the Zn0.5625Mg0.4375S0.8125Se0.1875/In0.625Ga0.375As heterojunction, strained to InP (001) was studied in ML-HSE06 + SOC (remark: this method failed a lab check), where its barrier height for electrons going from Zn0.5625Mg0.4375S0.8125Se0.1875 to In0.625Ga0.375As equals -0.92 eV.
Within ML-HSE06 + SOC, the In0.5Ga0.5As/GaAs0.4375Sb0.5625 heterojunction, strained to In0.25Al0.75As (110) (remark: this method failed a lab check) is found to have a barrier height for electrons going from In0.5Ga0.5As to GaAs0.4375Sb0.5625 of 0.48 eV.
Within ML-HSE06 + SOC, the In0.125Al0.5Ga0.375As0.25Sb0.75/AlSb heterojunction, strained to AlSb (001) (remark: this method failed a lab check) is found to have a barrier height for electrons going from In0.125Al0.5Ga0.375As0.25Sb0.75 to AlSb of 0.39 eV.
Within ML-HSE06 + SOC, the ZnO/Al0.125Ga0.875N heterojunction, strained to AlN (0001) (remark: this method failed a lab check) is found to have a barrier height for electrons going from ZnO to Al0.125Ga0.875N of 0.59 eV.